Estimates, from a fitted model

LaEr3S6 shows an ML-estimated static relative permittivity of around 16.
Mo2Co3V2S3O23 shows an ML-estimated static relative permittivity of around 5.9.